{"compound": "SrZrO3/Ba0.5Pb0.5Zr0.5Ge0.5O3 interface, strained to KNbO3 (001)", "method": "an ML model of a dielectric-dependent hybrid + spin-orbit coupling", "remark": "this method failed a lab check", "valence band lineup (SrZrO3 measured from Ba0.5Pb0.5Zr0.5Ge0.5O3) [eV]": -1.0}
{"compound": "CaZr0.75Ti0.25O3/BaTiO3 interface, strained to Ba0.5Pb0.5TiO3 (001)", "method": "an ML model of a dielectric-dependent hybrid + spin-orbit coupling", "remark": "this method failed a lab check", "valence band lineup (CaZr0.75Ti0.25O3 measured from BaTiO3) [eV]": -0.7}
{"compound": "BaZr0.5Sn0.5O3/BiScO3 on SrTiO3(001)", "method": "an ML model of a dielectric-dependent hybrid + spin-orbit coupling", "remark": "this method failed a lab check", "valence band lineup (BaZr0.5Sn0.5O3 measured from BiScO3) [eV]": -1.5}
{"compound": "Ba0.5Sr0.5TiO3/NaTa0.5Sb0.5O3 on SrTiO3(001)", "method": "an ML model of a dielectric-dependent hybrid + spin-orbit coupling", "remark": "this method failed a lab check", "valence band lineup (Ba0.5Sr0.5TiO3 measured from NaTa0.5Sb0.5O3) [eV]": 1.0}
{"compound": "Ba0.5Sr0.5HfO3/Ca0.5Pb0.5Hf0.25Ge0.75O3 interface, strained to SrTiO3 (001)", "method": "an ML model of a dielectric-dependent hybrid + spin-orbit coupling", "remark": "this method failed a lab check", "valence band lineup (Ba0.5Sr0.5HfO3 measured from Ca0.5Pb0.5Hf0.25Ge0.75O3) [eV]": -1.4}
{"compound": "β-Ga2O3/β-Al1.5Ga0.5O3 interface, strained to β-Al0.25Ga1.75O3 (−201)", "method": "an ML model of a dielectric-dependent hybrid + spin-orbit coupling", "remark": "this method failed a lab check", "valence band lineup (β-Ga2O3 measured from β-Al1.5Ga0.5O3) [eV]": 0.4}
{"compound": "Sr0.5Pb0.5HfO3/KTa0.25Nb0.75O3 interface, strained to PbHf0.25Sn0.75O3 (001)", "method": "an ML model of a dielectric-dependent hybrid + spin-orbit coupling", "remark": "this method failed a lab check", "valence band lineup (Sr0.5Pb0.5HfO3 measured from KTa0.25Nb0.75O3) [eV]": 0.6}
{"compound": "AgTaO3/CaZr0.5Ti0.5O3 interface, strained to KNbO3 (001)", "method": "an ML model of a dielectric-dependent hybrid + spin-orbit coupling", "remark": "this method failed a lab check", "valence band lineup (AgTaO3 measured from CaZr0.5Ti0.5O3) [eV]": 0.8}